Rough figures, taken from calculations and perturbed at random.

We report the approximate hybrid DFT (HSE06) binding energy (positive if they attract) (between neutral defects) for a H interstitial defect next to a H interstitial defect in zinc-blende SiGe (chemically ordered alloy) as 2.38 eV.
At the approximate r²SCAN (VASP, relaxed) level, the shift of the electron barrier for sample 2 of the a-Ti₀.₅₀(Si,Ge)0.50/Si₀.₅Ge₀.₅ contact stack with Se in place of Ge in the film (site 2, coordination shell of 5 Ti, 2 Ge and 1 Si) is about -0.1 eV.
For the Ru(10-11) GB with S_i at site 1 and S_Ru at the small-volume site, the segregation energy per defect at the approximate r²SCAN (Ansatz, relaxing) level of theory is -0.96 eV.
Property: activation energy of diffusion; system: vacancy-mediated Re diffusion on the W sublattice in W (No. 229, bcc) (remark: The final single points moved r2SCAN's barrier by +0.27 eV, so it depends on the k-points, or on which electronic state a run finds); approximate DFT (r2SCAN) value: about 5.47 eV.
If approximate HSE06 with spin–orbit coupling is used for In₀.₆₂₅Al₀.₃₇₅As/GaAs₀.₆₈₇₅Sb₀.₃₁₂₅ on a (001) In₀.₃₇₅Ga₀.₆₂₅As substrate, the resulting electron barrier from the first layer into the second is about 0.0 eV.
Here the hole barrier from the lower sheet into the upper for a bilayer with PbI₂ on top of MgAl₂Se₄ (remark: this method failed a lab check: barrier for holes) is given by approximate r²SCAN+rVV10 with HSE06 band edges as about 1.4 eV.
Note that the approximate hybrid DFT (HSE06) migration barrier (within the (0 0 1) plane) for migration of the Mo interstitial in InGaAs₂ (No. 115, ordered zinc-blende, q=+2, unpaired electrons: 2) (remark: The search reached its limit of time before it had tried every likely hop, so a lower path is likelier than usual; If the spin changes on the way, to 4 unpaired electrons, the barrier in r2SCAN could be as low as 0.62 eV; If the spin changes on the way, to 4 unpaired electrons, the barrier in HSE06 could be as low as 0.62 eV) is about 0.5 eV.
Modelling the Ti₂AlN/c-BN(110) metal-semiconductor junction (remark: this method failed its lab check) with approximate r²SCAN with HSE06 band edges, one finds that the electron barrier is about 3.51 eV.
Turning to Se_Ge or Se_Si at the interface between Si and the Si₀.₇₅Ge₀.₂₅(001) substrate (1.66 x 10^14 cm^-2) (remark: the alloy is an ordered stand-in), the approximate hybrid DFT (HSE06) energy relative to the main interface site (in place of Ge, in the second atomic layer of Si0.75Ge0.25) amounts to -0.05 eV.
Next is substitutional Ca on the Ga site next to an O vacancy defect in beta-Ga₂O₃, where approximate hybrid DFT (HSE06) puts the transition level below conduction band (+3/+2) at about 3.82 eV.
